Migration of the Rb vacancy in ordered Rb1.5K0.5OsO4 (P-3m1, no. 164) (ion charge: 2, path: the easiest) was studied in ML-r²SCAN on a learned potential's paths, where its migration barrier E_m equals 0.56 eV.
SrMo2O6 (P1) was studied in ML-DFT (r2SCAN), where its estimated electronic band gap equals 0.00 eV.
Within ML-hybrid DFT (HSE06), ordered RbIn3GeSb1.5As0.5 (Pm, no. 6) is found to have an estimated electronic band gap of 0.38 eV.
the Co host with Sr solute at T = 600 K was studied in ML-DFT (r2SCAN), where its ΔG_seg (bulk → GB) equals -2.00 eV.
Within an ML model of a dielectric-dependent hybrid with spin–orbit coupling, a KNbO3/PbTiO3 heterostructure grown on SrSn0.75Ti0.25O3(001) (remark: this method failed a lab check) is found to have an E_c(PbTiO3) - E_c(KNbO3) of 0.45 eV.
an Al0.25Ga0.75As0.9375P0.0625/InxAl1−xP (x = 0.6875) heterostructure grown on In0.875Al0.125As(001) was studied in ML-HSE06 with spin–orbit coupling (remark: this method failed a lab check), where its E_v(Al0.25Ga0.75As0.9375P0.0625) - E_v(In0.6875Al0.3125P) equals 0.50 eV.
Co5Si9N (R3m, no. 160) was studied in ML-DFT (r2SCAN), where its shear modulus of elasticity equals 78 GPa.
Ag2Sr(100) (Fd-3m, no. 227) was studied in ML-DFT (r2SCAN), where its workfunction equals 2.91 eV.